Estimates for ideal, clean interfaces

formula & method & remark & work of separation [J m⁻²] \\
\hline
HoMg(110) (Pm-3m) deposited on CaWO$_4$(001) (I4$_1$/a) & estimated r²SCAN+rVV10 & this method failed a lab check: work of separation & 1.4 \\
Ni$_3$C(01-12) (R-3c) deposited on FeAs$_2$(001) (Pnnm) & estimated r²SCAN+rVV10 & this method failed a lab check: work of separation & 3.22 \\
RbLaO$_2$(10-14) (R-3m) deposited on AlP(110) (F-43m) & estimated r²SCAN+rVV10 & - & 0.87 \\
Fd-3m LaNi2(100) on P-6m2 TaN(10-10) & estimated r²SCAN+rVV10 & - & 2.5 \\
Mo$_3$Ge(100) (Pm-3n) deposited on NbC(100) (Fm-3m) & estimated r²SCAN+rVV10 & - & 2.95 \\
I41/amd CaCrO4(100) on Pmn21 Cu2MgSiS4(010) & estimated r²SCAN+rVV10 & - & 0.64 \\
CoSn$_2$(100) (I4/mcm) deposited on PrHg(111) (Pm-3m) & estimated r²SCAN+rVV10 & - & 2.25 \\
ThTe(111) (Pm-3m) deposited on CuAl$_2$(101) (I4/mcm) & estimated r²SCAN+rVV10 & - & 2.24 \\
LaRh(010) (Cmcm) deposited on ZrSi$_2$(010) (Cmcm) & estimated r²SCAN+rVV10 & - & 2.75 \\
P42/n Nb3Si(100) on C2 Ni5Ge3(110) & estimated r²SCAN+rVV10 & - & 3.7 \\
PaN(100) (Fm-3m) deposited on SiC$_2$N$_4$(100) (Pn-3m) & estimated r²SCAN+rVV10 & this method failed a lab check: work of separation & 2.44 \\
P4132 Mo3Al2C(100) on P-3m1 Zr5Te6(11-20) & estimated r²SCAN+rVV10 & - & 3.22 \\
Pd$_3$Te$_2$(010) (Cmcm) deposited on Ag(110) (Fm-3m) & estimated r²SCAN+rVV10 & - & 1.94 \\
Pm-3m TiRe(100) on Pnma Cr3C(010) & estimated r²SCAN+rVV10 & - & 6.64 \\
Pm-3m SmRh(100) on Fm-3m BaF2(110) & estimated r²SCAN+rVV10 & this method failed a lab check: work of separation & 0.92 \\
Pm-3m PrHg(110) on R-3 MgTiO3(01-12) & estimated r²SCAN+rVV10 & this method failed a lab check: work of separation & 1.24 \\
Sn(110) (I4$_1$/amd) deposited on In(001) (I4/mmm) & estimated r²SCAN+rVV10 & - & 1.14 \\
La(111) coating on B-terminated VB$_2$(0001) & estimated r²SCAN+rVV10 & this method has passed no lab check, and failed one on pairs that react & 4.12 \\
La(111) coating on Y$_2$SiO$_5$(001) & estimated r²SCAN+rVV10 & this method failed a lab check: a work of adhesion's change between two substrates & 1.39 \\
TiTc(111) (Pm-3m) deposited on DyCl$_3$(010) (Cmcm) & estimated r²SCAN+rVV10 & this method failed a lab check: work of separation & 1.17 \\
Na(110) on Ta2C(01−11) (anti-CdI2 structure) & estimated r²SCAN+rVV10 & this method has passed no lab check, and failed one on pairs that react & 1.28 \\
Ti$_9$Se$_2$(010) (Pbam) deposited on V$_3$Ge(100) (Pm-3n) & estimated r²SCAN+rVV10 & - & 3.04 \\
CuBr(110) (F-43m) deposited on ZnS(110) (F-43m) & estimated r²SCAN+rVV10 & - & 0.79 \\
Rh(111) coating on TaN-terminated tungsten carbide-type TaN(10−11) & estimated r²SCAN+rVV10 & this method has passed no lab check, and failed one on pairs that react & 4.06 \\